Machine-learning estimates, not calculations

| Compound | Theory | Remark | W_sep [J m-2] |
|---|---|---|---|
| cubic SrTiO3(110) with a cubic SrHg(111) overlayer | ML-predicted r²SCAN+rVV10 | this method failed a lab check: work of separation | 1 |
| P63/mmc Zr(0001) on Cmcm InVO4(010) | ML-predicted r²SCAN+rVV10 | this method failed a lab check: work of separation | 4.1 |
| monoclinic ScNbO4(110) with a cubic Dy2O3(110) overlayer | ML-predicted r²SCAN+rVV10 | - | 2.8 |